Neural-network predictions for known or invented materials (not simulated directly).

[ML-r²SCAN+rVV10] ZrCu2Sb3Pd3 in Pm: cell volume per atom = 18.4 Å³/atom
[ML-r2SCAN meta-GGA] Sr₃Ga₂ in Cmmm: cell volume per atom = 35.0 Å³/atom
[ML-r2SCAN meta-GGA] La9In4 in I4/m: cell volume per atom = 33.5 Å³/atom
[ML-r2SCAN meta-GGA] LaIr₃P₂ in C2/m: cell volume per atom = 16.7 Å³/atom
[ML-r2SCAN meta-GGA] Mg₅ZrAg₄ in P4/mmm: cell volume per atom = 19.0 Å³/atom
[ML-r²SCAN+rVV10] Ta₄CoCu₇Te₇Pt in C2/m: cell volume per atom = 21.1 Å³/atom
[ML-r2SCAN meta-GGA] Ta7Mn7C3 in P63/mcm: cell volume per atom = 13.3 Å³/atom
[ML-HSE06+D3] Zn₄SnS₆ in C222: cell volume per atom = 20.6 Å³/atom